Estimates, from a fitted model

For each compound: ML-estimated modulus of compression [GPa]; ML-estimated thermal conductivity λ [W/(cm K)]; ML-estimated mean atomic volume [Å³ per atom]; ML-estimated formation energy [eV per atom]; ML-estimated melting point [K]
K2TiBr6 (potassium titanium bromide): 15, 0.0061, 31.2, -1.7, 815
Zr3GeC2: 180, 0.270, 15.05, -1.0, 2665
Pb2Sc1.47Nb0.53O6 (lead scandium niobium oxide): 110, 0.0141, 13.74, -2.5, 1632
Fe1.95Al0.05O3: 210, 0.095, 10.12, -1.7, 1754
Ba6Zn3Cr2Bi6O24: 58, 0.0103, 17.04, -2.1, 1303
Sr2Tb4Br2O7: 90, 0.0235, 17.55, -3.5, 2154
Rh2C (rhodium carbide): 250, 0.192, 11.56, 0.02, 1643
antifluorite SiBe2: 100, 0.420, 11.67, -0.08, 1602
Eu2Mo3O8 (P63mc): 140, 0.0396, 12.93, -2.6, 1816
Mn2FeH6 (manganese iron hydride) (No. 225): 80, 0.0476, 7.21, -0.12, 1094
intermetallic Ti0.31V0.69 (No. 229): 140, 0.163, 15.20, -0.04, 1785
Mo4O3 (Imm2): 240, 0.122, 12.06, -1.1, 1757
H2MgV2O7: 48, 0.0257, 11.71, -2.2, 931
YHf2HS6: 52, 0.0157, 21.1, -1.7, 1384
intermetallic TbTc4: 200, 0.157, 17.01, -0.09, 1975
CsZnCl3 (cesium zinc chloride): 14, 0.0061, 30.5, -1.9, 635
Zr2AlN: 160, 0.283, 16.01, -1.2, 2371
Co4In2Nd6S16Si: 77, 0.0098, 20.4, -1.5, 1499
Hf3TiW4: 190, 0.238, 18.23, -0.08, 2553
Bi6S: 38, 0.0439, 32.5, -0.08, 593
intermetallic HfTa2: 150, 0.187, 19.73, -0.05, 2577
NdB2H2: 100, 0.357, 10.39, -0.53, 1808
Ca2LuCoCu2O7 (Ima2): 120, 0.0306, 11.84, -2.3, 1704
RbCr3S5 (rubidium chromium sulfide): 68, 0.0203, 19.26, -1.0, 1600